Estimated by a model fitted to DFT

* periclase (magnesium oxide), F_{i}-V_{Mg} associate: ML-estimated HSE06 pair binding energy for EF at midgap (energy released on pairing) -0.46 eV
* C [Fd-3m], As on C's site next to interstitial Co: estimated HSE06 pair binding energy for (As_{C}–Co_{i}) (q = -1) from As_{C} (q = 0) + Co_{i} (q = -1) (energy released on pairing) 2.17 eV